Estimates for ideal, clean interfaces

[estimated r2SCAN+rVV10] P-3m1 Ti2O(10-10)/Fm-3m ThSe(100) interface: work of separation = 2.4 J m⁻²
[estimated r2SCAN+rVV10] I222 Ag2BaSnSe4(001) on Fm-3m NaI(100): work of separation = 0.2 J m⁻²
[estimated r2SCAN+rVV10] Ia-3 Dy2O3(110)/Ia-3 Tm2O3(110) interface: work of separation = 2.9 J m⁻²
[estimated r2SCAN+rVV10] Fm-3m Pb(100) on C2/c LaNbO4(110) (remark: this method failed a lab check: work of separation): work of separation = 0.5 J m⁻²
[estimated r2SCAN+rVV10] P4/mmm TiAl(001) on P4/mbm Nb3B2(111): work of separation = 5.1 J m⁻²
[estimated r2SCAN+rVV10] Pm-3m SrHg(110) on P21/m MoTe2(001): work of separation = 1.1 J m⁻²
[estimated r2SCAN+rVV10] Pnma ZrPtGe(101) on P63/mmc MoSe2(0001) (remark: this method failed a lab check: work of separation): work of separation = 0.7 J m⁻²
[estimated r2SCAN+rVV10] Cmcm ZrSi2(010)/Fm-3m CdO(100) interface (remark: this method failed a lab check: work of separation): work of separation = 2.7 J m⁻²
[estimated r2SCAN+rVV10] I4/mcm Zr2Ni(101)/Pnma Cr3C2(001) interface: work of separation = 4.1 J m⁻²
[estimated r2SCAN+rVV10] Cmcm TaB(010) on Fm-3m Au(100): work of separation = 3.9 J m⁻²
[estimated r2SCAN+rVV10] P63mc MoN(10-11) on Cmce Ga(001): work of separation = 2 J m⁻²
[estimated r2SCAN+rVV10] I4/mmm MoSi2(001)/Pm-3m FeCo(110) interface: work of separation = 4.4 J m⁻²